Estimated by a model fitted to DFT

[ML-estimated r2SCAN+rVV10] F-43m BeTe(110)/Fm-3m LaP(100) junction: interfacial work of separation = 0.48 J/m²
[ML-estimated r2SCAN+rVV10] Fd-3m Ge(100)/P2_1/c TaON(111) junction: interfacial work of separation = 1.2 J/m²
[ML-estimated r2SCAN+rVV10] Immm Li2PdO2(011)/R-3 ZnTiO3(10-14) junction: interfacial work of separation = 0.78 J/m²
[ML-estimated r2SCAN+rVV10] P6_3/mmc Pt2B(0001)/P6_3/mmc ScAl3C3(0001) junction (remark: this method failed a lab check: work of separation): interfacial work of separation = 2.34 J/m²
[ML-estimated r2SCAN+rVV10] I-42d MgGeAs2(110)/Fm-3m CaO(100) junction: interfacial work of separation = 0.51 J/m²
[ML-estimated r2SCAN+rVV10] Pm-3m PrCd(110)/Pm-3m AuZn(111) junction: interfacial work of separation = 2.45 J/m²
[ML-estimated r2SCAN+rVV10] C2/m Ni3Sn4(001)/Fm-3m Pd(110) junction: interfacial work of separation = 3.6 J/m²
[ML-estimated r2SCAN+rVV10] Fm-3m Pd(100)/P4mm BaTiO3(110) junction (remark: this method failed a lab check: work of separation): interfacial work of separation = 1.3 J/m²
[ML-estimated r2SCAN+rVV10] Fd-3m LiGa(110) on Pm-3m BaZrO3(110) (remark: this method failed a lab check: work of separation): interfacial work of separation = 1.38 J/m²
[ML-estimated r2SCAN+rVV10] Cmcm CaAg(001)/Fm-3m KH(110) junction (remark: this method failed a lab check: work of separation): interfacial work of separation = 0.84 J/m²
[ML-estimated r2SCAN+rVV10] C2/m BaBiO3(010) on F-43m AlSb(110): interfacial work of separation = 1.92 J/m²
[ML-estimated r2SCAN+rVV10] Pm-3m YB6(110)/P3_121 BaZnO2(10-12) junction (remark: this method failed a lab check: work of separation): interfacial work of separation = 2.13 J/m²
[ML-estimated r2SCAN+rVV10] P6_3/mcm Ti5Si3(10-10)/Pnma Nb2C(100) junction: interfacial work of separation = 4.17 J/m²
[ML-estimated r2SCAN+rVV10] Im-3m V(110) on Fm-3m PbS(111) (remark: this method failed a lab check: work of separation): interfacial work of separation = 2.11 J/m²
[ML-estimated r2SCAN+rVV10] Fm-3m Ni(100)/I4/mcm Cr5B3(112) junction: interfacial work of separation = 4.63 J/m²
[ML-estimated r2SCAN+rVV10] I4/mcm Hf2Si(101)/P6_3/mmc Ti3AlC2(0001) junction: interfacial work of separation = 3.73 J/m²